Estimated by a model fitted to DFT

## Fm-3m TaC(100) on Fd-3m Lu2Ti2O7(100)
estimated r2SCAN+rVV10 results
remark: this method failed a lab check: work of separation
interface separation energy: 1.2 J m⁻²

## TiO2(110) [P42/mnm]/CaMg2N2(0001) [P-3m1]
estimated r2SCAN+rVV10 results
interface separation energy: 1 J m⁻²

## Ta2C(01-11) [P-3m1]/TiSi(001) [Pnma]
estimated r2SCAN+rVV10 results
interface separation energy: 3.1 J m⁻²

## RbTmO2(10-14) [R-3m]/RbSmSe2(10-14) [R-3m]
estimated r2SCAN+rVV10 results
interface separation energy: 0.7 J m⁻²

## Fe(110)/NaCl(001)
estimated r2SCAN+rVV10 results
remark: this method failed a lab check: a work of adhesion's change between two substrates
work of interfacial separation per unit area: 0.5 J m⁻²

## HfB12(110) [Fm-3m]/Ta6S(100) [C2/c]
estimated r2SCAN+rVV10 results
interface separation energy: 4.5 J m⁻²

## Fm-3m Al(110) on F-43m CdSe(110)
estimated r2SCAN+rVV10 results
remark: this method failed a lab check: work of separation
interface separation energy: 0.7 J m⁻²

## Pnnm CuSe2(010) on P63/mmc Ti(0001)
estimated r2SCAN+rVV10 results
interface separation energy: 4.1 J m⁻²

## V3Ge(100) [Pm-3n]/TmIn3(110) [Pm-3m]
estimated r2SCAN+rVV10 results
interface separation energy: 2.6 J m⁻²

## P3121 Te(10-10) on Fm-3m MgS(100)
estimated r2SCAN+rVV10 results
interface separation energy: 0.3 J m⁻²

## Li(110)/rock salt-type TaN(001)
estimated r2SCAN+rVV10 results
remark: this method has passed no lab check, and failed one on pairs that react
work of interfacial separation per unit area: 1.7 J m⁻²

## NbAs2(001) [C2/m]/ThO2(110) [Fm-3m]
estimated r2SCAN+rVV10 results
remark: this method failed a lab check: work of separation
interface separation energy: 1.5 J m⁻²

## R-3m NaHF2(11-20) on R-3m Bi2Te3(0001)
estimated r2SCAN+rVV10 results
interface separation energy: 0.2 J m⁻²

## AlInP2(001) [P-4m2] [zincblende (100)]/Cs2Se3(010) [Cmc21]
estimated r2SCAN+rVV10 results
interface separation energy: 0.6 J m⁻²

## Hf(0001) [P63/mmc]/Sr3P2O8(0001) [R-3m]
estimated r2SCAN+rVV10 results
remark: this method failed a lab check: work of separation
interface separation energy: 0.9 J m⁻²

## F-43m NbRuSb(100) on P4/nmm BaZrN2(001)
estimated r2SCAN+rVV10 results
interface separation energy: 1.8 J m⁻²

## Rb2S3(100) [Cmc21]/CaCN2(01-12) [R-3m]
estimated r2SCAN+rVV10 results
interface separation energy: 0.5 J m⁻²

## Ta2Ni(110) [I4/mcm]/Nb3B2(110) [P4/mbm]
estimated r2SCAN+rVV10 results
interface separation energy: 5.5 J m⁻²

## LiBr(100) [Fm-3m]/HfPdSn(100) [F-43m]
estimated r2SCAN+rVV10 results
interface separation energy: 0.6 J m⁻²

## Co(111) [Fm-3m]/Pd2Ge(11-21) [P-62m]
estimated r2SCAN+rVV10 results
interface separation energy: 3.3 J m⁻²

## YAg(110) [Pm-3m]/Ag(110) [Fm-3m]
estimated r2SCAN+rVV10 results
interface separation energy: 2.3 J m⁻²

## Fm-3m NbN(100) on Pm-3m VTc(111)
estimated r2SCAN+rVV10 results
interface separation energy: 3.1 J m⁻²

## RuO2(101) [P42/mnm]/MgB9N(10-11) [R-3m]
estimated r2SCAN+rVV10 results
remark: this method failed a lab check: work of separation
interface separation energy: 3.3 J m⁻²

## HfW2(100) [Fd-3m]/SrRuO3(010) [Pnma]
estimated r2SCAN+rVV10 results
interface separation energy: 5.8 J m⁻²